# Neural-network predictions for possibly hypothetical materials (not first-principles results)

With ML-DFT (r2SCAN), we obtain for HfBaSi₃O₉ (P6̄c2) a largest squared thickness coupling factor of 0.14 %.
With ML-DFT (r2SCAN), we obtain for Zn₄Se₃S (P4̄3m) a largest squared thickness coupling factor of 0.00 %.
Calculations on Ag₂SrBaSe₂F₂ (P4mm) with ML-DFT (r2SCAN) yield a largest squared thickness coupling factor of 0.16 %.
With ML-DFT (r2SCAN), we obtain for Al₃Li₄Ge₃O₁₂Br (P4̄3n) a largest squared thickness coupling factor of 0.82 %.